At the ML-r2SCAN+rVV10 with HSE06 band edges level, Br on Se's site in SnSe (space group Pnma) (in the growth that favours it most) (remark: further charges may be stable) shows an energy of defect formation with the Fermi level at the gap centre of 0.33 eV.
At the ML-DFT-r2SCAN level, NaCr(SO4)2 (space group C2/m) shows a hole eff. mass of 6.9 m_e.
According to ML-DFT-r2SCAN, tetragonal Be3Al3In2Ir8 (space group I-4m2, #119) has a G-modulus of 122 GPa.
At the ML-DFT-r2SCAN level, Ta2WO8 (space group Cmm2) shows an optical permittivity ε_opt of 4.91.
At the ML-r2SCAN+rVV10 with HSE06 band edges level, the Ti(Al) defect in monoclinic ordered CuAlTe1.5Se0.5 (space group C2, #5) (remark: further charges may be stable) shows a (0/-) thermodynamic transition level above the valence band edge of 1.39 eV.
According to ML-r2SCAN with HSE06 band edges, the Si(Al) defect in triclinic Al11O15N (space group P1, #1) (growth conditions most conducive to defect formation) (remark: further charges may be stable) has an energy of defect formation with the Fermi level at the gap centre of 0.70 eV.
According to ML-DFT-r2SCAN, the (001) face of orthorhombic Li2CaCdSb2 (space group Pmc2_1, #26) has a valence band maximum below the vacuum level of 3.38 eV.
At the ML-r2SCAN+rVV10 level, aluminum potassium hafnium oxide glass (K/(Al+K+Hf) = 0.34, Hf/(Al+K+Hf) = 0.29) (remark: a learned potential made the glass) shows a modulus of elasticity in tension of 70 GPa.
At the ML-r2SCAN+rVV10 level, ITZO glass (Sn:Zn:In = 50:35:15) (remark: a learned potential made the glass) shows a modulus of elasticity in tension of 117 GPa.
According to ML-r2SCAN+rVV10 with HSE06 band edges, Cu(001) bonded to monazite-structured LaPO4(001) has a barrier height Φ_Bn of 3.05 eV.
According to ML-r2SCAN+rVV10 with HSE06 band edges, the monolayer arsenene/Cu(111) interface (remark: this method failed a lab check) has a barrier height Φ_Bn of 0.65 eV.
At the ML-DFT-r2SCAN level, monoclinic ScIn2F5 (space group C2/c, #15) (remark: without LO-TO splitting) shows an ω_max(Γ) of 533 cm⁻¹.
At the ML-DFT-r2SCAN level, the neutral Va(Hg) defect in trigonal Ti9Hg2C6F4 (space group P-31m, #162) (Hg-rich growth conditions) shows an E_f of 0.62 eV.
According to ML-r2SCAN+rVV10 with HSE06 band edges, the Li(i) defect in tetragonal BiIn2Se4 (space group P4/nnc, #126) (remark: further charges may be stable) has a (+/0) thermodynamic transition level above the valence band edge of 2.18 eV.
At the ML-DFT-r2SCAN level, Ti2CS2 (space group P-3m1) shows an average linear thermal expansion coefficient at 300 K of 12.8 ppm/°C.
According to ML-r2SCAN with HSE06's shift, magnesium boron phosphorus oxide glass (B/(Mg+B+P) = 0.34, P/(Mg+B+P) = 0.21) (remark: a learned potential made the glass; this method failed a lab check) has an estimated Tauc band gap of 6.77 eV.
At the ML-DFT-r2SCAN level, bismuth(III) oxide glass (remark: a learned potential made the glass) shows a low-frequency dielectric constant of 25.4.
According to ML-DFT-r2SCAN, the (001) face of tetragonal MnNiIrAl (space group I-4m2, #119) has a surface energy of 2.46 J/m^2.
At the ML-DFT-r2SCAN level, orthorhombic Zn2Ga5Cu2Sn3Pd9 (space group Pmn2_1, #31) shows an intraband plasma frequency of 5.14 eV.
According to ML-DFT-r2SCAN, LaSi on BAs(001) has a γ_int of -0.38 J/m^2.
At the ML-PBEsol, from the Fermi surface level, orthorhombic HoPdAs (space group Pnma, #62) shows a ⟨ω_p⟩ of 0.68 eV.
According to ML-r2SCAN+rVV10, Rb2PdICl3 (space group Amm2) has an electron effective mass of 0.88 m_e.
At the ML-DFT-r2SCAN level, Li3PaF8 (space group I4/mmm) (remark: without LO-TO splitting) shows an ω_max(Γ) of 556 cm⁻¹.
At the ML model of a dielectric-dependent hybrid with spin–orbit coupling level, Sr0.5Ca0.5SnO3/LaAl0.75Y0.25O3 on LaLu0.75Y0.25O3(001) (remark: this method failed a lab check) shows a barrier height for holes going from Sr0.5Ca0.5SnO3 to LaAl0.75Y0.25O3 of -0.62 eV.
According to ML-HSE06 with spin–orbit coupling, the Mg0.375Cd0.125Zn0.5O/Al0.5625Ga0.4375N heterojunction grown on ZnO(0001) (remark: this method failed a lab check) has a barrier height for electrons going from Mg0.375Cd0.125Zn0.5O to Al0.5625Ga0.4375N of 0.80 eV.
At the ML-DFT-r2SCAN level, Zr-Ir-Mo-Hf glass (25 at.% Ir, 13 at.% Mo and 12 at.% Hf, balance Zr) (remark: a learned potential made the glass) shows a density of 10.78 g cm⁻³.
According to ML-r2SCAN+rVV10 with HSE06 band edges, Co(0001) bonded to BN(0001) (layered boron nitride type) has a barrier height Φ_Bn of 3.26 eV.
At the ML-DFT-r2SCAN level, SD-Li2PO2N shows an estimated band-gap energy of 6.38 eV.
At the ML-r2SCAN+rVV10 level, cubic Au3ZrSe4 (space group P-43m, #215) shows a heat of formation of -0.46 eV/atom.
According to ML-r2SCAN+rVV10 with HSE06 band edges, the monolayer α-In2Se3 (tetrahedral In down)/NbN(100) interface (remark: this method failed a lab check) has a barrier height Φ_Bn of 0.00 eV.
At the ML-r2SCAN+rVV10 with HSE06 band edges level, the monolayer WSSe (S side down)/RhTe2 interface (remark: this method failed a lab check) shows a barrier height Φ_Bn of 0.88 eV.
At the ML-r2SCAN+rVV10 with HSE06 band edges level, Rh(001) bonded to β-NaFeO2-structured MgSiN2(100) shows a barrier height Φ_Bn of 3.45 eV.